Surrogate-model predictions

We ran estimated r²SCAN+rVV10 on Cmcm CaAg(111) on P63/mmc Zn(0001) and found that its work of separation is 1.5 J m-2.